# Output of a DFT surrogate for known or invented materials (not simulated directly)

[ML-r2SCAN+U on a learned potential's paths] CaCd₄O₈ [No. 166], Ca vacancy hopping, ion charge: 2, path: the easiest: migration energy barrier = 1.68 eV